Rough figures, taken from calculations and perturbed at random.

The short answer is that the approximate r²SCAN partition energy in Si0.75Ge0.25 relative to Si for beryllium occupying Ge or Si lattice sites at the interface of Si0.75Ge0.25 on (001)-oriented silicon (1.69×10¹⁴ per cm²) (remark: the alloy is an ordered stand-in) is -0.35 eV.
At the approximate HSE06 level, the partition energy in Si0.5Ge0.5 relative to Si for gallium occupying Ge or Si lattice sites at the interface of Si0.5Ge0.5 on (001)-oriented silicon (1.69×10¹⁴ per cm²) (remark: the alloy is an ordered stand-in) is -0.38 eV.
Within approximate HSE06, the partition energy ΔE_part (in Ge relative to in Si) for the Ge/Si(110) heterostructure with an interfacial Ge or Si atom replaced by Te (1.59×10¹⁴ per cm²) comes to -0.11 eV.
The approximate r²SCAN prediction for the energy of partitioning from In0.5Ga0.5As into In0.5Al0.5As of Te in place of As at the interface of In0.5Al0.5As on In0.5Ga0.5As(001) (1.44×10¹⁴ per cm²) is about 0.4 eV.
At the approximate r²SCAN level, the energy of partitioning from In0.5Ga0.5P into In0.5Al0.5P for Mg substituting for Al, Ga or In at the In0.5Al0.5P/In0.5Ga0.5P(001) interface (1.55×10¹⁴ per cm²) is 0.18 eV.
If approximate r²SCAN is used for As- or P-site N at the In0.5Ga0.5As-on-InP(001) interface (1.43×10¹⁴ per cm²), the resulting energy of partitioning from InP into In0.5Ga0.5As is 0.08 eV.
With approximate HSE06, the energy of partitioning from GaN into Al0.25Ga0.75N for Bi in place of N at the interface of Al0.25Ga0.75N on GaN(0001) (2.85×10¹⁴ per cm²) is about 0.46 eV.
